Estimated by a model fitted to DFT

ML-estimated r²SCAN+rVV10 gives rhombohedral KErS2 (10-14) on top of monoclinic Te2O5 (001) a work of separation of 0.59 J/m². ML-estimated r²SCAN+rVV10 predicts that tetragonal CdZnTe2 (100) [zincblende (110)] on top of α-NaFeO2-type KBiS2 (10-14) has a work of separation of 0.44 J/m². ML-estimated r²SCAN+rVV10 gives hexagonal Cr2AlC (0001) on top of orthorhombic Cs2P3 (001) (remark: this method failed a lab check: work of separation) a work of separation of 0.66 J/m². ML-estimated r²SCAN+rVV10 predicts that Pm-3m VRh3(100) on P-6m2 TaN(10-10) has a work of separation of 3.36 J/m². ML-estimated r²SCAN+rVV10 predicts that cubic GaP (100) on top of matlockite-type CaHBr (001) has a work of separation of 0.34 J/m². ML-estimated r²SCAN+rVV10 predicts that tetragonal Nb4O5 (201) on top of tetragonal Sn (100) has a work of separation of 1.32 J/m². ML-estimated r²SCAN+rVV10 predicts that hexagonal MoN (10-10) on top of cubic LaPd3 (100) has a work of separation of 3.01 J/m². ML-estimated r²SCAN+rVV10 predicts that rhombohedral perovskite LaCuO3 (10-14) on top of cubic Yb (110) has a work of separation of 5.25 J/m². ML-estimated r²SCAN+rVV10 gives Fm-3m Rh(110) on P63/mcm Zr5Si3(10-10) a work of separation of 5.21 J/m². ML-estimated r²SCAN+rVV10 gives P63/mmc Ti2GaN(0001) on P63/mmc Zr2InN(0001) a work of separation of 4.24 J/m². ML-estimated r²SCAN+rVV10 gives Pm-3m ScPd3(110) on P4/mbm Hf3Si2(100) a work of separation of 4.46 J/m². ML-estimated r²SCAN+rVV10 predicts that hexagonal Tb (10-11) on top of trigonal BaMg2Bi2 (0001) (remark: this method failed a lab check: work of separation) has a work of separation of 1.56 J/m². ML-estimated r²SCAN+rVV10 gives hexagonal Nd2O3 (01-11) on top of orthorhombic GeSe (100) a work of separation of 0.62 J/m². ML-estimated r²SCAN+rVV10 gives P42/mnm MgF2(101) on P-3m1 CaMg2Sb2(10-11) a work of separation of 0.64 J/m². ML-estimated r²SCAN+rVV10 predicts that cubic MgAg (100) on top of tetragonal Ir3Si (001) has a work of separation of 3.49 J/m². ML-estimated r²SCAN+rVV10 gives CrSi2-type NbGe2 (10-11) on top of CuAu-I-type MnPt (001) a work of separation of 3.25 J/m². ML-estimated r²SCAN+rVV10 predicts that orthorhombic Pd3Te2 (010) on top of cubic LaPt2 (100) has a work of separation of 3.09 J/m². ML-estimated r²SCAN+rVV10 predicts that hexagonal Zr5Al3C (10-11) on top of cubic RuAl (110) has a work of separation of 3.76 J/m². ML-estimated r²SCAN+rVV10 predicts that cubic ZrIr3 (100) on top of cubic ZrRu (111) has a work of separation of 5.15 J/m². ML-estimated r²SCAN+rVV10 predicts that bct In (110) on top of cubic YNiBi (100) (remark: this method failed a lab check: work of separation) has a work of separation of 1.55 J/m². ML-estimated r²SCAN+rVV10 gives cubic MgAu (111) on top of Nowotny–Juza LiZnP (110) (remark: this method failed a lab check: work of separation) a work of separation of 1.26 J/m². ML-estimated r²SCAN+rVV10 predicts that Cmcm NbB(010) on R-3m CaCN2(01-12) (remark: this method failed a lab check: work of separation) has a work of separation of 1.18 J/m². ML-estimated r²SCAN+rVV10 predicts that orthorhombic Nb2C (100) on top of cubic MgAu (110) has a work of separation of 2.45 J/m². ML-estimated r²SCAN+rVV10 gives P63/m Nb3Te4(10-10) on Fm-3m SrTe(100) (remark: this method failed a lab check: work of separation) a work of separation of 0.66 J/m².